Machine-learning estimates for materials that may not exist:

Formula, Space group, Theory, Remark, Result
"Cu₂SiS₃(010) on top of HgCdTe₂(100) [zincblende (110)], lattice match 2", -, ML-r2SCAN+rVV10, this method failed a lab check, ideal work of separation (W_sep) 0.3 J/m^2
cubic As₂O₃(1 1 0), I2₁3, ML-r2SCAN meta-GGA, -, specific surface energy 0.1 J/m^2
Ti3Al on amorphous Al2O3 with 4.5 O/nm² between them, -, ML-r2SCAN meta-GGA, a learned potential made the glass, unrelaxed work of adhesion 2.7 J/m^2
amorphous SiO₂ covered by Sr₃Pt, -, ML-r2SCAN meta-GGA, a learned potential made the glass, unrelaxed work of adhesion 2.4 J/m^2